Read every value below as a machine-learned estimate of what the stated method would give, not as a calculation or measurement. Some random noise has been added.

Based on estimated HSE06, the binding energy (energy released when two neutral defects form a neutral pair) for a complex of a single As atom replacing O and the Be-on-Hf substitution at nearest-neighbour separation in HfZrO4 is estimated at about 3.97 eV.
For a system consisting of Na at an interstitial site and Si on the Sb sublattice on neighbouring sites in zinc-blende GaSb (remark: all defects neutral), the estimated HSE06 pair binding energy is 0.8 eV.
Turning to one Te atom in place of a host O atom paired with a single Au atom replacing Cu at nearest-neighbour distance in Cu2O, the estimated HSE06 pair binding energy (neutral charge states, negative if unbound) amounts to 0.99 eV.
For the neutral binding energy (referenced to the two isolated neutral defects, positive if pairing is favoured) for ZrO2 (P21/c) containing the W_Zr substitutional defect and Li at an interstitial site as nearest neighbours, the estimated HSE06 value is 3.48 eV.
System: La at a site normally held by Ga as a nearest neighbour of Na at a site normally held by Ga in In0.5Ga0.5As, with In and Ga in alternate (001) planes (the real alloy is mostly random); functional: estimated HSE06; binding energy (neutral pair relative to its separate neutral parts, positive if bound): 0.4 eV.
Question: For the Mn-on-Sn substitution in the first coordination shell of one Li atom in an interstitial position in SnO2, what is the neutral binding energy (referenced to the two isolated neutral defects, positive if pairing is favoured) in estimated HSE06? Answer: 2.61 eV.
Using estimated HSE06, we find that the pair dissociation energy (energy needed to split the neutral pair into isolated neutral defects) for the nearest-neighbour configuration of a single Si atom replacing As and a single Mn interstitial in BAs is 1.9 eV.
The binding energy obtained with estimated HSE06 for one Zr atom in an interstitial position and Ru occupying one Al site in adjacent positions in the zinc-blende AlAs lattice (remark: all defects neutral) is 2.04 eV.
Going by estimated HSE06, the defect-pair binding energy for O substituting for N and a single Mn atom replacing B side by side in BN (P63/mmc) (remark: all defects neutral) should be 1.9 eV.
The table lists the estimated HSE06 neutral complex binding energy for the Co_i defect and an extra Ru atom between lattice sites on neighbouring sites in GaSb (F-43m) as 1.3 eV.
The predicted binding energy (neutral pair relative to its separate neutral parts, positive if bound) for substitutional Bi on the Sc site next to Ti at an interstitial site in Sc2O3, using estimated HSE06, is 1.23 eV.
The short answer is that the estimated HSE06 complex binding energy (sum of the two neutral formation energies minus that of the neutral pair) for the 1NN complex of an interstitial Al atom with S substituting for As in BAs is about 0.5 eV.
In this work, the pair binding energy (neutral charge states, negative if unbound) for a single S interstitial as a nearest neighbour of one Ni atom in an interstitial position in GeO2 (P3121) at the estimated HSE06 level is about 4.25 eV.
Turning to the Zn monovacancy next to one Mn atom in place of a host Zn atom in wurtzite ZnO, the estimated HSE06 neutral complex binding energy amounts to about 3.1 eV.
